Machine-learning estimates, not calculations

According to surrogate HSE06, one Cu atom in an interstitial position directly beside Na at an interstitial site in α-quartz SiO2 in P3221 (remark: shallow levels aren't counted) has a transition level above valence band (+3/+2) of 0.91 eV.
At the surrogate HSE06 level, the nearest-neighbour pair of the Al-on-Ga substitution and an interstitial N atom in zinc-blende GaSb (remark: shallow levels aren't counted) shows a +1/-1 level, VBM-referenced of 0.16 eV.
At the ML-HSE06 level, a nearest-neighbor pair of a Re_Ge substitution and a P_Ge substitution in diamond-cubic Ge in Fd-3m (remark: shallow levels aren't counted) shows a thermodynamic +2/+1 level above the valence band of 0.33 eV.
According to ML-predicted HSE06, a complex of a Ca_W substitution and a F interstitial in bulk 2H-WSe2 (remark: shallow levels aren't counted) has a ε(0/-1) referenced to the valence band edge of 0.15 eV.
At the estimated HSE06 level, a complex of a single Se atom replacing O and substitutional Sc on the Hf site at nearest-neighbour separation in Hf0.5Zr0.5O2 in hafnia's polar orthorhombic form, with Hf and Zr in alternate (001) planes (remark: shallow levels aren't counted) shows a ε(+7/+5) above the valence band maximum of 0.69 eV.
According to ML-HSE06, B on Si's site next to Na on Si's site in 4H-SiC in P63mc (remark: shallow levels aren't counted) has a 0/-1 level, VBM-referenced of 0.78 eV.
According to estimated HSE06, the Ni_Hf-Li_i pair in polar orthorhombic HfO2 (remark: shallow levels aren't counted) has a -3/-4 ionization level above the VBM of 5.92 eV.
According to ML-HSE06, La in place of one Ge atom beside Ca on the Ge site in rutile GeO2 in P42/mnm (remark: shallow levels aren't counted) has a (-1/-2) level measured from the valence band maximum of 1.73 eV.
At the ML-estimated HSE06 level, the F_O substitutional defect directly beside Cr at an interstitial site in cuprite Cu2O (remark: shallow levels aren't counted) shows a thermodynamic +1/0 level above the valence band of 1.3 eV.
At the ML-predicted HSE06 level, Sn on In's site next to interstitial Mn in bixbyite In2O3 (remark: shallow levels aren't counted) shows a ε(+2/+1) referenced to the valence band edge of 2.19 eV.
At the ML-predicted HSE06 level, Zn on Cd's site next to interstitial Cl in zinc-blende CdTe in F-43m (remark: shallow levels aren't counted) shows a ε(+1/-1) − E_V of 0.6 eV.
According to ML-estimated HSE06, a complex of a vacant Hf site and a Si vacancy in hafnon, HfSiO4 (remark: shallow levels aren't counted) has a ε(+1/0) above the valence band maximum of 0.81 eV.
According to ML-predicted HSE06, As in place of one O atom next to Cd substituting for Al in corundum (Al2O3) (remark: shallow levels aren't counted) has a thermodynamic -1/-2 level above the valence band of 4.29 eV.
At the ML-estimated HSE06 level, the C_i-Si_i complex in silicon (remark: shallow levels aren't counted) shows a +1/0 level relative to the VBM of 0.57 eV.
According to estimated HSE06, the In_Si-Sr_Si complex in beta-Si3N4 (remark: shallow levels aren't counted) has a ε(-2/-3) referenced to the valence band edge of 2.88 eV.
According to ML-estimated HSE06, the B_Ca-Ni_Ca pair in fluorite CaF2 (remark: shallow levels aren't counted) has a -1/-2 level, VBM-referenced of 8 eV.